Surrogate-model predictions

Formula & Theory & Remark & Ideal work of separation [J/m²] \\
\hline
Pm-3m Sr3SnO(100) on Fm-3m HoS(100) & surrogate r²SCAN+rVV10 & - & 1.04 \\
calcium molybdate (001) [I4$_{1}$/a] covered by silicon(110) [Fd$\bar{3}$m] & surrogate r²SCAN+rVV10 & - & 0.99 \\
indium monosulfide (010) [Pnnm] covered by lanthanum oxide (01$\bar{1}$1) [P$\bar{3}$m1] & surrogate r²SCAN+rVV10 & - & 1.05 \\
Pm-3m TmMg(110) on P63/mmc BN(0001) & surrogate r²SCAN+rVV10 & this method failed a lab check: work of separation & 0.54 \\
barium magnesium tungstate (100) [Fm$\bar{3}$m] covered by tungsten carbide (10$\bar{1}$0) [P$\bar{6}$m2] & surrogate r²SCAN+rVV10 & this method failed a lab check: work of separation & 1.29 \\
CuMnAs(001) [P4/nmm] covered by palladium(110) [Fm$\bar{3}$m] & surrogate r²SCAN+rVV10 & - & 3.93 \\
MgAg(100) [Pm$\bar{3}$m] covered by zirconium monotelluride (11$\bar{2}$0) [P$\bar{6}$m2] & surrogate r²SCAN+rVV10 & - & 1.39 \\
indium nitride (10$\bar{1}$0) [P6$_{3}$mc] covered by InGaN$_{2}$(100) [Pmc2$_{1}$] [wurtzite (11-20)] & surrogate r²SCAN+rVV10 & - & 2 \\